monoclinic Hg1 Mo2 O16 P4 (space group Pm) / ML-r²SCAN+U shifted to the HSE06 gap / Abbe coefficient 14.8
monoclinic Hf2 Mn4 Ru4 Ti1 Zr1 (space group C2/m) / ML-r²SCAN / density of states at the Fermi level with spin-orbit coupling 0.522 per eV per atom